Rough figures, taken from calculations and perturbed at random.

Method: approximate HSE06 + SOC; property: hole barrier from the first layer into the second; structure: an AlP₀.₆₂₅As₀.₃₇₅/In₀.₃₁₂₅Al₀.₆₈₇₅As₀.₁₂₅P₀.₈₇₅ heterostructure on a (001) GaP substrate; value: -0.3 eV.
Density functional theory with approximate HSE06 + SOC puts the hole barrier from the first layer into the second for a Ga₀.₃₁₂₅Al₀.₆₈₇₅As/AlP₀.₁₈₇₅As₀.₈₁₂₅ heterostructure on a (001) GaAs substrate at 0.4 eV.
Method: approximate HSE06 + SOC; property: hole barrier from the first layer into the second; structure: an InSb₀.₇₅As₀.₂₅/Al₀.₃₇₅In₀.₆₂₅Sb heterostructure on a (001) InAs₀.₂₅Sb₀.₇₅ substrate (remark: a layer has next to no gap); value: about 0.2 eV.
This section concerns a Sn₀.₀₆₂₅Ge₀.₉₃₇₅/ZnSe heterostructure on a (110) Ge substrate, whose hole barrier from the first layer into the second in approximate HSE06 + SOC is about 1.69 eV.
We consider an In₀.₈₇₅Ga₀.₁₂₅As₀.₄₃₇₅Sb₀.₅₆₂₅/Ga₀.₀₆₂₅Al₀.₉₃₇₅Sb heterostructure on a (001) InAs₀.₅Sb₀.₅ substrate (remark: a layer has next to no gap), for which the approximate HSE06 + SOC hole barrier from the first layer into the second is 0.27 eV.
If you need the hole barrier from the first layer into the second for an Al₀.₀₆₂₅Ga₀.₉₃₇₅As₀.₉₃₇₅Sb₀.₀₆₂₅/AlSb₀.₁₂₅As₀.₈₇₅ heterostructure on a (001) GaAs substrate, approximate HSE06 + SOC gives about 0.4 eV.
Approximate HSE06 + SOC puts the hole barrier from the first layer into the second for ZnS0.125Se0.375Te0.5/InP on InP(110) at about -0.1 eV.
Q: What is the approximate HSE06 + SOC hole barrier from the first layer into the second for In0.6875Ga0.3125As0.0625P0.9375/InP on InP(110)? A: -0.04 eV.
Note that the approximate HSE06 + SOC hole barrier from the first layer into the second for Al0.3125Ga0.6875Sb/In0.25Al0.75As0.3125Sb0.6875 on GaSb(001) is 0.33 eV.
When a GaSb₀.₉₃₇₅As₀.₀₆₂₅/AlSb heterostructure on a (110) AlSb substrate is treated with approximate HSE06 + SOC, the hole barrier from the first layer into the second is 0.2 eV.
The approximate HSE06 + SOC functional places the hole barrier from the first layer into the second for In0.8125Al0.1875As0.8125Sb0.1875/In0.9375Al0.0625As on GaSb(001) at about -0.13 eV.
For GaAs0.375Sb0.625/GaP0.25Sb0.75 on InP(110), the hole barrier from the first layer into the second at the approximate HSE06 + SOC level of theory is -0.09 eV.
We consider GaAs/ZnS0.125Se0.5Te0.375 on GaAs(110), for which the approximate HSE06 + SOC hole barrier from the first layer into the second is about 0.48 eV.
The predicted hole barrier from the first layer into the second for In0.3125Ga0.6875P/GaP on GaP(001), using approximate HSE06 + SOC, is about 0.0 eV.
According to approximate dielectric-dependent hybrid + SOC, the hole barrier from the first layer into the second for a SrSn₀.₅Hf₀.₅O₃/PbZrO₃ heterostructure on a (001) SrHf₀.₅Sn₀.₅O₃ substrate equals about -1.4 eV.
For In0.4375Al0.5625As/GaAs0.625Sb0.375 on InP(001), we find the approximate HSE06 + SOC hole barrier from the first layer into the second to be -0.6 eV.
